These calculated values have been blurred a little, so none is exact.

Based on approximate HSE06 hybrid DFT, the impurity energy in bulk Si₀.₅Ge₀.₅ relative to bulk silicon for the chlorine interstitial defect at the interface formed by Si₀.₅Ge₀.₅ on the (110) face of silicon (2D concentration of 1.19×10¹⁴ atoms per cm²) (remark: the alloy is an ordered stand-in) is estimated at about -0.18 eV.
For the complex formed by germanium on a lattice site and germanium on a lattice site in diamond (carbon), the binding energy for neutral pair from neutral constituents (energy released on pairing) expected from approximate HSE06 hybrid DFT is -2.69 eV.
In the case of Ti on Ga's site next to Zn on Ga's site in β-Ga2O3 (C2/m), the binding energy for (Ti_{Ga}–Zn_{Ga})⁺¹ formed from Ti_{Ga}⁺¹ + Zn_{Ga}⁰ (energy released on pairing) from approximate HSE06 hybrid DFT is about -0.04 eV.
The predicted work of separation for Pt(111) on top of SnO₂(100) (rutile type) (remark: this method failed a lab check: a work of adhesion's change between two substrates), using approximate r2SCAN+rVV10, is 1.12 J m⁻².
The short answer is that the approximate r2SCAN+rVV10 with HSE06 band edges band offset CBM(top layer) − CBM(bottom layer) for PdS2 on MoTe2 is about -0.18 eV.
